Machine-learning estimates for possibly hypothetical materials:

Task: estimate the ML-r²SCAN+rVV10 result for VB (010) grown on CuPN2 (100), lattice match 3.
Answer: interface dipole barrier -0.99 eV

Task: estimate the ML-r²SCAN+rVV10 result for Ge (111) grown on BaSi2O5 (100).
Answer: interface dipole barrier 1.03 eV

Task: estimate the ML-r²SCAN+rVV10 result for SrCl2 (111) grown on BaPdS2 (010).
Answer: interface dipole barrier 0.71 eV

Task: estimate the ML-r²SCAN+rVV10 result for TiAl3 (101) grown on TiNiSn (110).
Answer: interface dipole barrier 0.17 eV